Estimates, from a fitted model

# ML-estimated melting point [K]; ML-estimated enthalpy of formation [eV/atom]; ML-estimated atomic volume [Å³]
InCo2: 1281, 0.06, 13.66
Sc2Cu: 1184, -0.23, 19.83
AgBr0.3N0.7O3: 525, -0.18, 13.70
SmCl3O12 (P63/m): 486, -0.67, 13.55
NdP3: 1512, -0.9, 20.6
CoWC2: 2052, -0.04, 9.51
Y26Fe8Cu9: 1009, -0.14, 23.8
MgSiSb2: 955, -0.15, 29.2
Zr0.8Dy0.2: 1698, -0.04, 24.7
Cr2ErSi0.8As1.2: 1724, -0.64, 16.76
Y4InSbS9: 1462, -1.7, 22.4
TcHO4 (I41/a): 490, -1.3, 12.93
Se(CrO4)2: 593, -1.3, 14.17
Mo6Pd31 (P-1): 1544, -0.09, 14.63
ZrCuTl: 1391, -0.24, 19.30
RbAlS2: 1269, -1.6, 27.2